Surrogate-model predictions

Task: estimate the estimated r²SCAN result for Ta migration by the interstitial mechanism in Al2O3 [R-3c] (corundum, charge +1).
Answer: migration barrier 2.81 eV

Q: What does estimated HSE give for Co migration by the interstitial mechanism in GaAs [F-43m] (zinc-blende, charge +3)?
A: The migration barrier is 1.05 eV.

Task: estimate the ML-predicted r²SCAN result for Hf migration by the interstitial mechanism in ZrO2 [P42/nmc] (tetragonal, charge +4).
Answer: migration barrier 2.56 eV

Q: What does estimated r²SCAN give for Ba interstitial migration in HfSiO4 (hafnium silicate) [I41/amd] (zircon-type, q=+2)?
A: The migration barrier is 0.77 eV.

Task: estimate the ML-estimated HSE result for Cu interstitial migration in Si2N2O (disilicon dinitride oxide) [Cmc21] (orthorhombic, q=+2).
Answer: migration barrier 0.42 eV

Task: estimate the estimated r²SCAN result for Lu interstitial migration in Ga2O3 (gallium oxide) [C2/m] (β-phase, q=+3).
Answer: migration barrier 1.24 eV

Q: What does estimated r²SCAN give for W migration by the interstitial mechanism in InGaAs2 [P-4m2] (ordered zinc-blende, charge +2)?
A: The migration barrier is 1.01 eV.

Task: estimate the ML-predicted r²SCAN result for vacancy-assisted diffusion of substitutional Sn on Zn sites in ZnTe (zinc telluride) [F-43m] (zinc-blende, q=-2).
Answer: migration barrier 1.57 eV